Estimates for ideal, clean interfaces

[ML-predicted r²SCAN+rVV10] AlB2-type YSi2(10-11) on top of monoclinic Pd5B2(201): W_sep = 2.85 J/m2